formula  functional  remark  result
CdMgTe (62.5% Cd)/CdSTe (81.25% Te) heterojunction grown on CdTe(110)  ML-HSE06 + SOC  this method failed a lab check  Ev(Cd0.625Mg0.375Te) - Ev(CdS0.1875Te0.8125) -0.2 eV
Zn0.4375Mg0.5625Se0.4375Te0.5625/Hg0.4375Cd0.5625S0.6875Te0.3125 heterojunction grown on ZnTe(001)  ML-HSE06 + SOC  this method failed a lab check  Ev(Zn0.4375Mg0.5625Se0.4375Te0.5625) - Ev(Hg0.4375Cd0.5625S0.6875Te0.3125) -0.2 eV
Zn0.5625Cd0.4375Se/Cd0.375Mg0.625S0.125Se0.6875Te0.1875 on InP(001)  ML-HSE06 + SOC  this method failed a lab check  Ev(Zn0.5625Cd0.4375Se) - Ev(Cd0.375Mg0.625S0.125Se0.6875Te0.1875) 0.0 eV
InGaAs (81.25% In)/In0.5Al0.5As0.6875Sb0.3125 heterojunction grown on InP(001)  ML-HSE06 + SOC  this method failed a lab check  Ev(In0.8125Ga0.1875As) - Ev(In0.5Al0.5As0.6875Sb0.3125) -0.1 eV